Read every value below as a machine-learned estimate of what the stated method would give, not as a calculation or measurement. Some random noise has been added.

Applied to a defect pair in SiGe, ordered as zinc blende (the real alloy is random) with interstitial O next to the Na_i defect, ML-HSE06 gives the pair binding energy (energy of the isolated neutral defects minus that of the neutral pair) as 0.7 eV.
If ML-HSE06 is used for a pair of adjacent defects in SiGe, ordered as zinc blende (the real alloy is random) comprising a single As atom replacing Si and a single C atom replacing Ge, the resulting pair binding strength (energy by which the neutral pair lies below its separate neutral constituents) is -0.2 eV.
Using ML-HSE06, we find that the neutral binding energy (referenced to the two isolated neutral defects, positive if pairing is favoured) for a defect pair in SiGe with the Ni_Ge substitutional defect next to W at a site normally held by Si is 1.1 eV.
Question: For germanium containing H occupying one Ge site and an interstitial C atom as nearest neighbours, what is the pair binding energy (neutral charge states, negative if unbound) in ML-HSE06? Answer: about 3.3 eV.
The table lists the ML-HSE06 incremental interstitial binding energy for a single Al interstitial attached to the Sb4V cluster in Si (remark: all defects neutral) as 2.97 eV.
For a defect pair in SiGe (F-43m) with the Re_Ge substitutional defect next to the N interstitial, the binding energy (cost of moving the two defects far apart, all species neutral) expected from ML-HSE06 is 1.9 eV.
We consider the Nb_i defect held at the vacancy-centred B2V cluster in Ge, for which the ML-HSE06 trapping energy (energy released when the neutral cluster binds one more neutral interstitial) is about 4.43 eV.
The predicted neutral binding energy (referenced to the two isolated neutral defects, positive if pairing is favoured) for Sb at a site normally held by Ge adjacent to the Pt_i defect in germanium, using ML-HSE06, is 0.7 eV.
Next is the nearest-neighbour configuration of the Sc_i defect and a single Ga atom replacing Si in SiGe, ordered as zinc blende (the real alloy is random), where ML-HSE06 puts the binding energy (neutral pair relative to its separate neutral parts, positive if bound) at 1.8 eV.
For the 1NN complex of substitutional Co on the Si site with a single Nb interstitial in silicon (remark: all defects neutral), the pair binding energy at the ML-HSE06 level of theory is 2.4 eV.
Method: ML-HSE06; property: defect-pair binding energy (all species neutral, positive for attraction); structure: Mn at an interstitial site as a nearest neighbour of the vanadium interstitial in Ge (Fd-3m); value: 2.6 eV.
We report the ML-HSE06 neutral binding energy (referenced to the two isolated neutral defects, positive if pairing is favoured) for a pair of adjacent defects in SiGe (F-43m) comprising the Mn_i defect and a single Nb atom replacing Ge as 1.4 eV.
